Machine-learning estimates, not calculations

ML-estimated r2SCAN+rVV10 predicts that Pnma LaLuO3(100) on I4mm Pb2ZrTiO6(100) [perovskite (110)] has a work of separation of 2.73 J/m2.
ML-estimated r2SCAN+rVV10 gives CaF2(111) (Fm-3m) on top of CaSO4(100) (Cmcm) a work of separation of 0.45 J/m2.
ML-estimated r2SCAN+rVV10 predicts that LaMg(110) (Pm-3m) on top of TaB2(0001) (P6/mmm) has a work of separation of 3.58 J/m2.
ML-estimated r2SCAN+rVV10 predicts that NbAs(101) (I41md) on top of TlSbTe2(10-14) (R-3m) (remark: this method failed a lab check: work of separation) has a work of separation of 1.66 J/m2.